Surrogate-model predictions

ML-r²SCAN+rVV10 predicts that Pm-3m ThRh3(100) on C2/m As2Te3(100) (remark: this method failed a lab check: work of separation) has a work of separation of 3.4 J/m².
ML-r²SCAN+rVV10 predicts that YIr2 (111) (Fd-3m) on top of InTe (100) (Fm-3m) has a work of separation of 2.5 J/m².
ML-r²SCAN+rVV10 predicts that R-3m Y2C(0001) on P4/mmm MnPt(110) has a work of separation of 3.1 J/m².
ML-r²SCAN+rVV10 gives YGa2 (10-11) (P6/mmm) on top of TiB (101) (Pnma) a work of separation of 3 J/m².
ML-r²SCAN+rVV10 predicts that Y5Si3 (0001) (P63/mcm) on top of In (101) (I4/mmm) has a work of separation of 2.1 J/m².
ML-r²SCAN+rVV10 predicts that Co2FeAl (110) (Fm-3m) on top of SrTiO3 (100) (Pm-3m) (remark: this method failed a lab check: work of separation) has a work of separation of 1.5 J/m².
ML-r²SCAN+rVV10 gives Au (111) (Fm-3m) on top of Mg2V2O7 (001) (P-1) (remark: this method failed a lab check: work of separation) a work of separation of 0.5 J/m².
ML-r²SCAN+rVV10 predicts that R-3 La4Ti3O12(10-14) on Pnma BeAl2O4(101) has a work of separation of 2 J/m².
ML-r²SCAN+rVV10 gives Fm-3m Pb(100) on Fd-3m LaNi2(110) a work of separation of 1.8 J/m².
ML-r²SCAN+rVV10 gives W2B (211) (I4/mcm) on top of Co2MnGa (100) (Fm-3m) a work of separation of 5.3 J/m².
ML-r²SCAN+rVV10 gives YGa2 (0001) (P6/mmm) on top of YAg (100) (Pm-3m) a work of separation of 3 J/m².
ML-r²SCAN+rVV10 gives YB2 (11-20) (P6/mmm) on top of Ca3SiO (110) (Pnma) (remark: this method failed a lab check: work of separation) a work of separation of 1.5 J/m².